Surrogate-model predictions

ML-predicted r2SCAN+rVV10 run on film of Ba(110) on Sr-terminated SrZrO3(010) (remark: this method failed a lab check: a work of adhesion's change between two substrates) finished: work of separation W_sep = 0.8 J/m^2
ML-predicted r2SCAN+rVV10 run on Immm CsS(011) on Pnma GeS(100) finished: work of separation W_sep = 0.3 J/m^2